Neural-network predictions for known or invented materials (not simulated directly).

Compound; Theory; Remark; Valence band offset (first layer relative to the second layer) [eV]
BaxPb1−xZrO3 (x = 0.5)–BiLuO3 heterointerface grown on PbZrO3(001); an ML model of a dielectric-dependent hybrid + SOC; this method failed a lab check; -0.45